Estimated by a model fitted to DFT

Calculations on cubic BaF<sub>2</sub>(111) on hexagonal PbI<sub>2</sub>(0001) with ML-predicted r2SCAN+rVV10 yield a work of separation W<sub>sep</sub> of 0.25 J m⁻².

Calculations on perovskite PrScO<sub>3</sub>(001) on antifluorite K<sub>2</sub>Te(110) with ML-predicted r2SCAN+rVV10 yield a work of separation W<sub>sep</sub> of 0.7 J m⁻².

Calculations on I4/mcm CoSn2(101) on Pnma Sr2Sn(100) with ML-predicted r2SCAN+rVV10 (remark: this method failed a lab check: work of separation) yield a work of separation W<sub>sep</sub> of 1.12 J m⁻².

With ML-predicted r2SCAN+rVV10, we obtain for hexagonal YCu<sub>5</sub>(0001) on tetragonal HfO<sub>2</sub>(001) (remark: this method failed a lab check: work of separation) a work of separation W<sub>sep</sub> of 1.55 J m⁻².

Calculations on P63/mmc Ru(10-10) on R-3 CaPdF6(10-11) with ML-predicted r2SCAN+rVV10 (remark: this method failed a lab check: work of separation) yield a work of separation W<sub>sep</sub> of 2.65 J m⁻².

Calculations on R-3 SbI3(0001) on R-3m Ca2AsI(0001) with ML-predicted r2SCAN+rVV10 yield a work of separation W<sub>sep</sub> of 0.15 J m⁻².

Calculations on tetragonal CuGaS<sub>2</sub>(110) on cubic ScPtSb(110) with ML-predicted r2SCAN+rVV10 yield a work of separation W<sub>sep</sub> of 1.27 J m⁻².

Calculations on orthorhombic Zr<sub>2</sub>Se(010) on hexagonal MgB<sub>2</sub>(10-10) with ML-predicted r2SCAN+rVV10 yield a work of separation W<sub>sep</sub> of 4.84 J m⁻².